Calculated results with some random noise added

Task: estimate the approximate HSE06 result for Mg on Al's site next to Mg on Al's site in θ-Al2O3 (C2/m).
Answer: binding energy E_b for (Mg(Al)–Mg(Al)) (q = -1) from Mg(Al) (q = -1) + Mg(Al) (q = 0) (isolated defects minus complex) 0.12 eV

Q: What does approximate HSE06 give for calcium replacing hafnium complexed with titanium replacing hafnium in monoclinic HfO₂ (P2₁/c, No. 14) (remark: the host may rearrange around Ca_Hf–Ti_Hf(+2); the host may rearrange around Ca_Hf(0))?
A: The binding energy E_b for (Ca(Hf)–Ti(Hf)) (q = +2) from Ca(Hf) (q = 0) + Ti(Hf) (q = +1) + h⁺ (isolated defects minus complex) is 0.48 eV.

Task: estimate the approximate HSE06 result for Mg on Zn's site next to Sn on In's site in InGaZnO4 (P2/m) (an ordered alloy).
Answer: binding energy E_b for neutral pair from neutral constituents (isolated defects minus complex) 0.39 eV

Task: estimate the approximate HSE06 result for Ti on In's site next to interstitial O in bixbyite In2O3 (Ia-3).
Answer: binding energy E_b for (Ti(In)–Oᵢ) (q = -1) from Ti(In) (q = +1) + Oᵢ (q = -2) (isolated defects minus complex) 1.39 eV

Q: What does approximate HSE06 give for fluorine replacing carbon complexed with a fluorine interstitial defect in 4H-SiC (P6₃mc, No. 186)?
A: The binding energy E_b for neutral pair from neutral constituents (isolated defects minus complex) is 5.21 eV.

Q: What does approximate HSE06 give for carbon replacing oxygen complexed with gallium replacing zirconium in monoclinic ZrO₂ (P2₁/c, No. 14) (remark: the host may rearrange around C_O–Ga_Zr(+5); C_O–Ga_Zr(+5) may not be converged; C_O(+6) may not be converged)?
A: The binding energy E_b for (C(O)–Ga(Zr)) (q = +5) from C(O) (q = +6) + Ga(Zr) (q = -1) (isolated defects minus complex) is 2.37 eV.

Q: What does approximate HSE06 give for iron replacing gallium complexed with a hydrogen interstitial defect in wurtzite GaN?
A: The binding energy E_b for (Fe(Ga)–Hᵢ) (q = 0) from Fe(Ga) (q = -1) + Hᵢ (q = +1) (isolated defects minus complex) is 1.51 eV.

Q: What does approximate HSE06 give for a vacancy of N next to interstitial H in β-Si3N4 (P63/m)?
A: The binding energy E_b for (V(N)–Hᵢ) (q = -3) from V(N) (q = -2) + Hᵢ (q = -1) (isolated defects minus complex) is 0.47 eV.

Q: What does approximate HSE06 give for La on Hf's site next to Y on Hf's site in HfZrO4 (Pc) (an ordered alloy)?
A: The binding energy E_b for (La(Hf)–Y(Hf)) (q = -2) from La(Hf) (q = -1) + Y(Hf) (q = -1) (isolated defects minus complex) is -0.09 eV.